Estimated by a model fitted to DFT

[surrogate HSE06] 4H-SiC, Sn on the Si sublattice and Ni at an interstitial site side by side: charge-conserving binding energy for Sn_Si(0) + Ni_i(-1) → Sn_Si–Ni_i(-1) = 0.19 eV
[ML-HSE06] monoclinic ZrO2, Ge on Zr's site next to Ni on Zr's site (remark: shallow levels aren't counted): 0/-1 level below the conduction band minimum = 3.55 eV
[surrogate HSE06] α-Al2O3, indium in place of one aluminum atom next to sodium at an aluminum site: binding energy at E_F = mid-gap = 0.09 eV
[surrogate HSE06] polar orthorhombic HfO2, complex of one N atom in an interstitial position and Sc occupying one Hf site at nearest-neighbour separation: binding energy (positive if they attract) (Sc_Hf(-1) + N_i(0) → Sc_Hf–N_i(-1)) = 0.15 eV
[ML-HSE06] tetragonal SrTiO3, one Hf atom in place of a host Sr atom adjacent to Sc at a site normally held by Ti (remark: shallow levels aren't counted): +1/0 level relative to the VBM = 3.26 eV
[ML-estimated r2SCAN] NiSi2 (Fm-3m), Sn migration by the vacancy mechanism, fluorite-type, on Si's site, paired with a vacancy of Si: energy barrier for diffusion (excluding formation) = 1.79 eV
[estimated HSE06] wurtzite GaN (P63mc), Te-on-N substitution and one Mg atom in place of a host Ga atom side by side: binding energy of the pair in charge state +3 = 1.8 eV
[estimated HSE06] wurtzite AlN (P63mc), niobium replacing an aluminum atom paired with a V_Al vacancy (remark: shallow levels aren't counted): ε(-1/-2) − E_V = 4.62 eV